Neural-network predictions for possibly hypothetical materials

ML-DFT-r2SCAN run on Ag2Au8Sb [#123] finished: product of resistivity and electron mean free path along the most favourable axis = 12 ×10⁻¹⁶ Ω m²
ML-DFT-r2SCAN run on Zn6Ni2BiAu14 [#99] finished: product of resistivity and electron mean free path along the most favourable axis = 12 ×10⁻¹⁶ Ω m²
ML-DFT-r2SCAN run on Ta2ZnC [#194] finished: product of resistivity and electron mean free path along the most favourable axis = 30 ×10⁻¹⁶ Ω m²
ML-r2SCAN+rVV10 run on RaGe4Bi2 [C2/m] finished: product of resistivity and electron mean free path along the most favourable axis = 28 ×10⁻¹⁶ Ω m²
ML-DFT-r2SCAN run on MnNiAl3 [#74] finished: product of resistivity and electron mean free path along the most favourable axis = 23 ×10⁻¹⁶ Ω m²
ML-DFT-r2SCAN run on Pt5Rh4Si6 [#71] finished: product of resistivity and electron mean free path along the most favourable axis = 14 ×10⁻¹⁶ Ω m²
ML-DFT-r2SCAN run on SrYPd4In2 [P-6m2] finished: product of resistivity and electron mean free path along the most favourable axis = 11 ×10⁻¹⁶ Ω m²
ML-DFT-r2SCAN run on ScTa2Nb6Al3Ga6 [#166] finished: product of resistivity and electron mean free path along the most favourable axis = 31 ×10⁻¹⁶ Ω m²
ML-DFT-r2SCAN run on LaPdGe3 [I4mm] finished: product of resistivity and electron mean free path along the most favourable axis = 16 ×10⁻¹⁶ Ω m²
ML-DFT-r2SCAN run on Ti2NiPt9 [#174] finished: product of resistivity and electron mean free path along the most favourable axis = 13 ×10⁻¹⁶ Ω m²
ML-r2SCAN+rVV10 run on La3Sn5Bi2 [Cmmm] finished: product of resistivity and electron mean free path along the most favourable axis = 17 ×10⁻¹⁶ Ω m²
ML-DFT-r2SCAN run on CaLa3Cu4Si3 [Immm] finished: product of resistivity and electron mean free path along the most favourable axis = 21 ×10⁻¹⁶ Ω m²
ML-DFT-r2SCAN run on Mg6Pt2Sn [#71] finished: product of resistivity and electron mean free path along the most favourable axis = 19 ×10⁻¹⁶ Ω m²
ML-DFT-r2SCAN run on CaIrZn2Si [#107] finished: product of resistivity and electron mean free path along the most favourable axis = 12 ×10⁻¹⁶ Ω m²
ML-DFT-r2SCAN run on NiGaSn [#160] finished: product of resistivity and electron mean free path along the most favourable axis = 10 ×10⁻¹⁶ Ω m²
ML-r2SCAN+rVV10 run on ZnScSb [#139] finished: product of resistivity and electron mean free path along the most favourable axis = 18 ×10⁻¹⁶ Ω m²
ML-DFT-r2SCAN run on ordered Hf0.75Ti0.25Zn [#97] finished: product of resistivity and electron mean free path along the most favourable axis = 29 ×10⁻¹⁶ Ω m²
ML-DFT-r2SCAN run on Y3HfMn20Rh24 [#44] finished: product of resistivity and electron mean free path along the most favourable axis = 17 ×10⁻¹⁶ Ω m²
ML-DFT-r2SCAN run on Li5La6Sc6P2 [#2] finished: product of resistivity and electron mean free path along the most favourable axis = 35 ×10⁻¹⁶ Ω m²
ML-DFT-r2SCAN run on Ca2Ga4Ni2RuRh [I-4m2] finished: product of resistivity and electron mean free path along the most favourable axis = 16 ×10⁻¹⁶ Ω m²
ML-r2SCAN+rVV10 run on Y6HgBi2Te3 [C2/m] finished: product of resistivity and electron mean free path along the most favourable axis = 33 ×10⁻¹⁶ Ω m²
ML-DFT-r2SCAN run on Y2Au2AsSi [#156] finished: product of resistivity and electron mean free path along the most favourable axis = 19 ×10⁻¹⁶ Ω m²
ML-DFT-r2SCAN run on Y3C8Ga [#160] finished: product of resistivity and electron mean free path along the most favourable axis = 20 ×10⁻¹⁶ Ω m²
ML-DFT-r2SCAN run on Hf4GeCu [P4/mmm] finished: product of resistivity and electron mean free path along the most favourable axis = 12 ×10⁻¹⁶ Ω m²
ML-DFT-r2SCAN run on V2FeGe2 [#141] finished: product of resistivity and electron mean free path along the most favourable axis = 33 ×10⁻¹⁶ Ω m²
ML-DFT-r2SCAN run on Ca3Al9CuAu2 [#107] finished: product of resistivity and electron mean free path along the most favourable axis = 14 ×10⁻¹⁶ Ω m²
ML-DFT-r2SCAN run on La2RhIr [#11] finished: product of resistivity and electron mean free path along the most favourable axis = 29 ×10⁻¹⁶ Ω m²
ML-DFT-r2SCAN run on Lu6Sc4Ga5Ni15 [#164] finished: product of resistivity and electron mean free path along the most favourable axis = 13 ×10⁻¹⁶ Ω m²
ML-DFT-r2SCAN run on Y5Sc3Ge6Rh7 [Immm] finished: product of resistivity and electron mean free path along the most favourable axis = 17 ×10⁻¹⁶ Ω m²
ML-DFT-r2SCAN run on MgInGa4Ag14Au2 [#186] finished: product of resistivity and electron mean free path along the most favourable axis = 15 ×10⁻¹⁶ Ω m²
ML-DFT-r2SCAN run on Zn8AuSn2 [Immm] finished: product of resistivity and electron mean free path along the most favourable axis = 10 ×10⁻¹⁶ Ω m²
ML-DFT-r2SCAN run on HfTiGe2 [P-62m] finished: product of resistivity and electron mean free path along the most favourable axis = 31 ×10⁻¹⁶ Ω m²